ML-r2SCAN+rVV10 with HSE06 band edges gives vanadium on the Mg site in Mg2Sn2As3P [C2, monoclinic] (remark: further charges may be stable) an ε(1-/0) − E_v of 1.8 eV.